ML estimates (not first-principles results):

Compound  Space group  System  Theory  Result
BaReH9  P63/mmc  -  ML-DFT (r2SCAN)  predicted energy gap 4.3 eV
Ti2Nb3Co4CuGe5  I-4m2  temperature: 300  ML-DFT (r2SCAN)  isotope-pure κph at room temperature, averaged over directions (BTE, r2SCAN) 21 W/(m·K)